ML-DFT (r2SCAN) gives Mn3Be4Co4Si9 (space group P1) an unscreened plasma frequency of 1.6 eV.
ML-DFT (r2SCAN) predicts that tetragonal Sc13Sn2 (space group I-42m) has an unscreened plasma frequency of 1.2 eV.
ML-DFT (r2SCAN) predicts that trigonal Ca3Mg2InAu4 (space group P3m1) has an unscreened plasma frequency of 4.1 eV.
ML-DFT (r2SCAN) gives Fe3Ga2Sn (space group Cmmm) an unscreened plasma frequency of 4.2 eV.
ML-DFT (r2SCAN) predicts that orthorhombic Zr3Al3Fe5Si5 (space group Pmn2_1) has an unscreened plasma frequency of 1.4 eV.
ML-r2SCAN+rVV10 gives Sc9Cu2Se3S10 (space group Immm) an unscreened plasma frequency of 2.6 eV.
ML-r2SCAN, from the Fermi surface gives tetragonal Li2YTa2O7 (space group I4/mmm) an average plasma frequency ω_p of 2.7 eV.
ML-DFT (r2SCAN) predicts that monoclinic HfZr2Fe (space group C2/m) has an unscreened plasma frequency of 2.5 eV.
ML-DFT (r2SCAN) gives hexagonal Ni3Sr (space group P-6m2) an unscreened plasma frequency of 3.8 eV.
ML-DFT (r2SCAN) gives orthorhombic Ti2CuSi (space group Amm2) an unscreened plasma frequency of 3.4 eV.
ML-DFT (r2SCAN) predicts that SnMgAgZn (space group F-43m) has an unscreened plasma frequency of 7.8 eV.
ML-DFT (r2SCAN) predicts that Ru3Rh7 (space group P-6m2) has an unscreened plasma frequency of 7.0 eV.
ML-DFT (r2SCAN) gives Al7Pt6 (space group R-3m) an unscreened plasma frequency of 4.0 eV.
ML-r2SCAN+rVV10 gives rhombohedral Ca3Sn2Bi2P9 (space group R3) an unscreened plasma frequency of 1.6 eV.
ML-DFT (r2SCAN) gives Hf8AgZn3 (space group P4/mmm) an unscreened plasma frequency of 3.3 eV.
ML-DFT (r2SCAN) gives hexagonal YMgGa (space group P-62m) an unscreened plasma frequency of 1.4 eV.
ML-DFT (r2SCAN) predicts that RbC8 (space group Fddd) has an unscreened plasma frequency of 4.1 eV.
ML-DFT (r2SCAN) gives rhombohedral Sc2Co3Cu (space group R-3m) a ħω_p (r²SCAN) of 3.8 eV.
ML-DFT (r2SCAN) predicts that rhombohedral CaMg6Ag (space group R-3m) has an unscreened plasma frequency of 5.5 eV.
ML-DFT (r2SCAN) predicts that orthorhombic SrCa3La4Pd4Pt4 (space group Fmmm) has an unscreened plasma frequency of 3.0 eV.
ML-DFT (r2SCAN) gives Ir4B (space group R-3m) an unscreened plasma frequency of 7.5 eV.
ML-DFT (r2SCAN) gives cubic Y12Pd6In (space group Im-3) an unscreened plasma frequency of 1.6 eV.
ML-DFT (r2SCAN) predicts that orthorhombic Ce3Au2In3 (space group Cmcm) has an unscreened plasma frequency of 2.0 eV.
ML-DFT (r2SCAN) predicts that orthorhombic Pd3C2 (space group Fddd) has an unscreened plasma frequency of 3.6 eV.
ML-DFT (r2SCAN) predicts that TiRuPtCu (space group P-1) has an unscreened plasma frequency of 3.5 eV.
ML-DFT (r2SCAN) gives orthorhombic Ta3Ir5 (space group Cmmm) an unscreened plasma frequency of 4.1 eV.
ML-DFT (r2SCAN) gives tetragonal Zr20Ge12TeO3 (space group P4/m) an unscreened plasma frequency of 2.3 eV.
ML-DFT (r2SCAN) predicts that La6Gd2Ni51Ru4 (space group C2/c) has an unscreened plasma frequency of 2.3 eV.
ML-DFT (r2SCAN) gives orthorhombic Sc6ZrIn5 (space group Immm) an unscreened plasma frequency of 2.2 eV.
ML-DFT (r2SCAN) gives monoclinic CuNiPtS3 (space group P2_1/m) an unscreened plasma frequency of 1.9 eV.
ML-DFT (r2SCAN) predicts that tetragonal FeCoAl3 (space group P4mm) has an unscreened plasma frequency of 2.7 eV.
ML-DFT (r2SCAN) predicts that cubic MnCoRuAl (space group F-43m) has an unscreened plasma frequency of 3.0 eV.